Machine-learning estimates for possibly hypothetical materials (not simulated directly):

- barium stannate in Pnma, no. 62, vacancy on the barium sublattice, in the growth that favours it most: ML-r2SCAN with HSE06 band edges (remark: further charges may be stable) energy of defect formation with the Fermi level at the gap centre 3.03 eV
- LiCoAl2 in P4/mmm, (113) surface: ML-r2SCAN meta-GGA E_vac − E_F 3.63 eV
- AlY3O6 in R-3, no. 148, (21-34) slab: ML-r2SCAN meta-GGA ionization potential 4.78 eV
- Ga8Zn2Sb7AsSe2 in R-3m, no. 166, gallium-on-zinc antisite defect: ML-HSE06 hybrid DFT (remark: further charges may be stable) (+/0) level relative to the valence band maximum 0.62 eV
- TaAg3S4 in P-43m, no. 215, neutral vacancy on the silver sublattice, Ag-rich: ML-r2SCAN meta-GGA ΔE_f 1.01 eV
- amorphous Sc/Ti-doped SiO2 (13 cation % Sc and 4 cation % Ti): an ML model of a learned potential density 2.30 g/cm3
- Be12Te4Se7S in Cc, Se on Be's site, in the growth that favours it most: ML-r2SCAN+rVV10 with HSE06 band edges (remark: further charges may be stable) energy of defect formation with the Fermi level at the gap centre 3.37 eV
- WRbCsO2F4 in Ama2, no. 40: ML-r2SCAN meta-GGA hole effective mass m_p* 10.8 m_e